# Surrogate-model predictions for materials that may not exist (not first-principles results)

ML-DFT (r2SCAN) gives W3N on an a-ZrO2 substrate (remark: a learned potential made the glass; this method failed a lab check) an effective work function of 4.04 eV. ML-DFT (r2SCAN) predicts that Y3Ta on an a-HfSiO4 substrate (remark: a learned potential made the glass; this method failed a lab check) has an effective work function of 3.70 eV. ML-DFT (r2SCAN) gives Al3Hf on an a-HfO2 substrate (remark: a learned potential made the glass; this method failed a lab check) an effective work function of 3.50 eV. ML-DFT (r2SCAN) predicts that Mn3La on an a-ZrO2 substrate (remark: a learned potential made the glass; this method failed a lab check) has an effective work function of 3.59 eV. ML-DFT (r2SCAN) gives crystalline ZrTa on an a-SiO2 substrate (remark: a learned potential made the glass; this method failed a lab check) an effective work function of 3.71 eV. ML-DFT (r2SCAN) gives largely disordered Pt3Zr on amorphous HfSiO4 with 2 O/nm² between them (remark: a learned potential made the glass; this method failed a lab check) an effective work function of 4.88 eV. ML-DFT (r2SCAN) gives crystalline Ti3Ga on an a-Al2O3 substrate, with 2 O/nm² at the interface (remark: a learned potential made the glass; this method failed a lab check) an effective work function of 3.79 eV. ML-DFT (r2SCAN) predicts that largely disordered HfRu on an a-ZrO2 substrate (remark: a learned potential made the glass; this method failed a lab check) has an effective work function of 3.71 eV.